Hf3CuPd (P3m1, No. 156); ML-r²SCAN+rVV10; magnetic moment: 0.00 μB/atom
Zn5Au3La (P6_3/m, No. 176); ML-r2SCAN; magnetic moment: 0.00 μB/atom
Be2ZnO3 (Imm2, No. 44); ML-r²SCAN + spin-orbit coupling; conduction-band spin-splitting coefficient α: 0.056 eV Å
K4Cs4Br7F (P-3, No. 147); ML-r²SCAN + spin-orbit coupling; conduction band spin-splitting energy: 0 meV
(103)-oriented Al2Rh2Sr surface (I4/mmm, No. 139); ML-r2SCAN; average surface stress (f_xx + f_yy)/2 (positive in tension): 0.6 N/m
Bi2Y3Na5Te6Se4 (P-4m2, No. 115), at T = 300 K; ML-r²SCAN+rVV10; ω at 50% κ_ph accumulation: 42 1/cm
tetragonal Sn(100) on a rhombohedral Al4C3(0001) substrate; ML-r²SCAN+rVV10 with HSE06 band edges (remark: this method failed a lab check); Schottky barrier Φ_p: 1.2 eV
BeBi2B2O7 (P-42_1m, No. 113); ML-r²SCAN+rVV10 shifted to the HSE06 gap; optical birefringence at 589 nm: 0.05
Ca2O3 (Fdd2, No. 43); ML-r2SCAN; wavenumber of the most intense infrared band: 301 1/cm
BeNa2GeS4 (I-4, No. 82); ML-r²SCAN shifted to the HSE06 gap; refractive index at a wavelength of 589 nm: 2.2
Au3Pt2Ti3 (C2/c, No. 15); ML-r2SCAN; interband imaginary permittivity ε″ at 1.5 eV: 27
C9H14N2O2 (P-1, No. 2); ML-r2SCAN; ε_ion: 1.3
Rh10Zn10V3Hf2 (Cm, No. 8); ML-r2SCAN; universal anisotropy index A^U: 0.7
RbK2ScF6 (P21/c); ML-r²SCAN shifted to the HSE06 gap; maximum theoretical PV efficiency for a 0.5-micrometer-thick absorber (direct absorption only): 0 %
HoLiSe2 (R-3m, No. 166); ML-r2SCAN; polaron binding energy for electrons: 55 meV
InSb4O7 (P-3m1, No. 164); ML-r²SCAN+rVV10; elastic constant C11: 88 GPa
ordered CdTe0.75S0.25 (Pmn2_1, No. 31); ML-r²SCAN+rVV10; vibrational Helmholtz free energy at 600 K: -230 meV atom⁻¹
KSc2O2N5 (P-1); ML-r²SCAN shifted to the HSE06 gap; static refractive index n(0): 2.1
Sr8Fe2Ir2O13 (P2); ML-r²SCAN+U; vibrational Helmholtz free energy at 50 K: 50 meV atom⁻¹
MgSi7C7 (P3m1, No. 156), at T = 300 K; ML-r2SCAN; Wigner coherence term as a percentage of total κ_L: 0
Co3Zr5 (Im-3m, No. 229); ML-PBEsol; spin polarization ratio at the Fermi energy (absolute value): 4 %
BaSrIn4S8 (P21/c); ML-HSE06; estimated smallest valence-to-conduction band separation at the same k-point: 2.9 eV
La2GeTe4 (Fd-3m); ML-r²SCAN+rVV10 shifted to the HSE06 gap; maximum theoretical PV efficiency for a 0.5-micrometer-thick absorber (direct absorption only): 25 %
GaZn (Cmcm, No. 63); ML-r2SCAN; energy of the lowest-lying plasmon: 13 eV
Ag2LaAcLi2Na2Cl12 (R3, No. 146); ML-r²SCAN+rVV10; hole effective mass m_h* in the (001) plane: 8 mₑ
ordered AuIn0.5Ga0.5 (Pmmn, No. 59); ML-r2SCAN; reflectance at a wavelength of 450 nm: 76 %
BaVS3 (barium vanadium sulfide) (Cc, No. 9); ML-r2SCAN; paramagnetic Curie temperature θ_p: 123 K
Ti5PtZn2 (P-4m2); ML-r2SCAN; cohesive energy of the solid: 4.4 eV per atom
C5H7V2ClN2O (P2_1/c, No. 14); ML-r²SCAN+rVV10; spacing of the two lowest CBs: 0.0 eV
CdAlHoS4 (P2_1/c, No. 14); ML-r2SCAN; vibrational Helmholtz free energy at 50 K: 39 meV atom⁻¹
trigonal SnS2(0001)/tetragonal InPS4(100) stack; ML-r²SCAN+rVV10; shortest nearest-neighbour distance across the interface: 3.4 Å
Ga4Cs3 (P4_2/mnm, No. 136); ML-r2SCAN; elastic constant C11: 32 GPa